formula  theory  unrelaxed work of separation [J/m²]
1L-HfS2 on a Pb(111) electrode  ML-r²SCAN+rVV10  0.48
monolayer WSe2 on V(100)  ML-r²SCAN+rVV10  1.81